Surrogate-model predictions

Formula & Space group & Case & Functional & Remark & Result \\
\hline
monoclinic HfO2 & - & selenium replacing an oxygen atom beside an iron atom occupying a hafnium site & ML-estimated HSE06 & shallow levels aren't counted & transition level above valence band (+3/+2) 1.45 eV \\
bixbyite In2O3 & Ia-3 & substitutional O on the In site with one Mn atom in an interstitial position as its nearest neighbour & estimated HSE06 & - & complex binding energy for total charge 0 2.92 eV \\
3C-SiC & F-43m & Cd on C's site next to In on C's site & surrogate HSE06 & - & binding energy associated with Cd_C(+1) + In_C(+2) → Cd_C–In_C(+3) 0.65 eV \\
wurtzite GaN & - & Be at a site normally held by Ga and the W_Ga substitutional defect on neighbouring sites & ML-estimated HSE06 & - & binding energy with pair and constituents neutral 3.09 eV \\
zinc-blende GaAs & - & one Li atom in place of a host Ga atom immediately neighbouring the Li-on-Ga substitution & ML-HSE06 & shallow levels aren't counted & ε(-1/-2) above the valence band maximum 0.47 eV \\
diamond-cubic Ge & Fd-3m & F_i-Ni_i pair & ML-predicted HSE06 & - & fixed-charge binding energy for F_i(+1) + Ni_i(0) → F_i–Ni_i(+1) 0.21 eV \\
HfSiO4 & I41/amd & one Na atom in place of a host Hf atom directly beside one Co atom in an interstitial position & ML-predicted HSE06 & - & neutral binding energy 9.35 eV \\
α-Al2O3 & R-3c & N on O's site next to P on O's site & estimated HSE06 & - & pair binding energy (N_O(-1) + P_O(0) → N_O–P_O(-1)) 0.34 eV \\
C & Fd-3m & S at a site normally held by C immediately neighbouring a single Cr interstitial & surrogate HSE06 & shallow levels aren't counted & ε(-1/-2) − E_V 5.28 eV \\
monoclinic ZrO2 & P21/c & one Y atom in place of a host Zr atom in the first coordination shell of one W atom in place of a host Zr atom & ML-predicted HSE06 & - & binding energy (positive if they attract) (W_Zr(0) + Y_Zr(-1) → W_Zr–Y_Zr(-1)) 0.11 eV \\
AlN & - & Li_Al with a neighbouring V_Al, q = -5, wurtzite & ML-predicted HSE06 & - & migration enthalpy 2.2 eV \\
hexagonal La2O3 & - & 1NN complex of one Cr atom in an interstitial position with a single Ge atom replacing La & ML-HSE06 & - & binding energy of the neutral pair 2.2 eV \\
rutile GeO2 & - & mobile interstitial Mn, q = +3 & estimated r2SCAN & - & migration barrier 0.88 eV \\
Y2O3 & Ia-3 & interstitial Cl atoms, q = -1, bixbyite & estimated r2SCAN & - & migration barrier 1.64 eV \\
orthorhombic Si2N2O & - & substitutional Al on the Si sublattice paired with Sb on the Si site & ML-estimated HSE06 & - & binding energy (positive if they attract) (Al_Si(0) + Sb_Si(+1) → Al_Si–Sb_Si(+1)) 0.3 eV \\
diamond cubic Si & Fd-3m & substitutional In on the Si site adjacent to Mg substituting for Si & surrogate HSE06 & - & binding energy evaluated at the conduction band's bottom -0.07 eV \\